Estimated by a model fitted to DFT

When ErMg(110) on top of DyCl₃(021) is calculated with ML-r2SCAN+rVV10 (remark: this method failed a lab check: work of separation), the work of separation is 1.46 J/m².